Formula, Space group, Method, K0 [GPa]
BeZnSn2Sb4, "I-4, No. 82", ML-r²SCAN+rVV10, 52